Li4O6SnTi (C2) was studied in ML-r2SCAN+U shifted to the HSE06 gap, where its Abbe number equals 32.9.

Within ML-r2SCAN shifted to the HSE06 gap, F6HfZn (P-1) is found to have a Abbe number of 93.

Within ML-r2SCAN shifted to the HSE06 gap, RbCs2Al3F12 (R-3m) is found to have a Abbe number of 117.

Ga2Li3O6Tl (Fmm2) was studied in ML-r2SCAN+rVV10 shifted to the HSE06 gap, where its Abbe number equals 19.2.